Machine-learning estimates, not calculations

R-3m PdCoO2(0001) on P63/mcm Nb5N6(0001) by estimated r2SCAN+rVV10 => work of separation W_sep 4.1 J m⁻²
LaNi2(110)/NdZn(110) stack by estimated r2SCAN+rVV10 => work of separation W_sep 2.5 J m⁻²
Immm LiC(101) on R-3m YOF(01-12) by estimated r2SCAN+rVV10 => work of separation W_sep 0.7 J m⁻²
Pt2Si(112)/Hf2Si(101) stack by estimated r2SCAN+rVV10 => work of separation W_sep 3.8 J m⁻²
YbIn(100)/HfH2(101) stack by estimated r2SCAN+rVV10 => work of separation W_sep 1.9 J m⁻²
RbBr(100)/Ag2BaSnS4(001) stack by estimated r2SCAN+rVV10 => work of separation W_sep 0.3 J m⁻²
Sc2C(0001)/LaSn3(111) stack by estimated r2SCAN+rVV10 => work of separation W_sep 2.5 J m⁻²
TbZn(110)/MoGe2(001) stack by estimated r2SCAN+rVV10 => work of separation W_sep 3.1 J m⁻²